Calculated results with some random noise added

formula, case, theory, remark, stabilization energy of the pair in v_O(+2) + v_Zr(-2) → v_O–v_Zr(0) [eV]
monoclinic ZrO2, vacancy on the O sublattice in the first coordination shell of the V_Zr defect, approximate HSE06, the host may rearrange around v_O–v_Zr(0); the host may rearrange around v_Zr(-2); v_Zr can rearrange into a lower defect, 2.57